Estimates, from a fitted model

ML-estimated thermal conductivity [W/(m K)]
Eu₅HoSn₄Se₂O₁₅ | 3.08
SeF₄ | 1.28
Pb0.9Sn0.1S | 1.09
Pd₀.₈₉₁Pt₀.₀₉₉Te₀.₄Bi₀.₆₁ [P6₃/mmc] | 11.6
strontium barium arsenide SrBaAs₂ | 1.34
Ag₂O₄RbV | 0.70
RbLi2(OK)3 | 1.49
ZrSe₂O₈ | 3.37
NdYO3 [Pnma] | 2.41
Mn₃Ge₂Se₆ | 2.73
Ag₃AsSe₄ | 0.371
Si₂Ge₃Se₆ | 1.51
Ca0.96Mg0.04SiTe3 | 0.85
Si₃Pt [Im3̄] | 16.2
AlSiTe3 | 1.24
neodymium aluminum chromium oxide NdAl₀.₉₆Cr₀.₀₄O₃ | 6.4
SnTe₃V | 0.95
silver aluminum sodium selenide AgAl₂NaSe₄ | 0.81
LaNSeO [P4/nmm] | 3.11
ErTa2I3Br10 | 0.54
europium indium oxide EuInO₃ [R3̄c] | 6.3
potassium rubidium hydride K₀.₃Rb₀.₇H | 2.10
Pr3BMoO9 [P63] | 1.48
H₆WC₁₂S₁₇ | 4.25